Estimates, from a fitted model

Columns: ML-estimated forbidden gap [electron volts]; ML-estimated enthalpy of formation ΔH_f [eV per atom]; ML-estimated bulk modulus B [gigapascals]; ML-estimated average atomic volume [Å³]; ML-estimated highest Γ-point phonon frequency [THz]
Mn(CrSe2)2 is 1.13, -0.76, 71, 21, 8.49
Hf₃Cu₄Se₁₄ is 1.00, -0.74, 42.7, 22, 7.57
CeTe₀.₇Se₀.₃F is 1.74, -3.04, 69, 23, 8.67
Fe₇Zn₃YO₁₅ is 1.96, -1.96, 173, 10.9, 20.6
Lu₁.₈Dy₀.₂O₃ is 5.62, -3.89, 157, 14.1, 19.4
Ge3La4Sb2Se15 is 1.48, -1.13, 41.2, 27, 8.30
Cs₁.₄Rb₀.₆W₃SeCl₁₂ is 1.76, -1.31, 17.6, 27, 12.5
BiOBr₀.₇₆I₀.₂₄ is 2.03, -1.14, 42.3, 22, 14.7
In₃Sb₀.₉₂As₀.₀₈P₂ is 0.78, -0.27, 61, 28, 9.40
Cd₀.₀₆Cu₂.₉₄N is 1.28, 0.20, 113, 13.8, 19.0
NBr₃ is 2.75, 0.20, 8.0, 30, 23.8
Sn₃MnLi₂O₈ is 2.74, -2.06, 131, 11.4, 21.4
Cs₂ZrBa₂Se₅ (C2/m, #12) is 2.23, -1.87, 25.6, 36, 7.43
Ba2GaNbO6 is 3.68, -3.02, 159, 13.1, 23.2
NaSb₀.₂P₁.₈H₅O₈ (P2₁/c, #14) is 5.98, -1.79, 29.7, 10.4, 89.5
GaZnCeSi₄N₈ is 3.50, -1.25, 186, 11.3, 31.2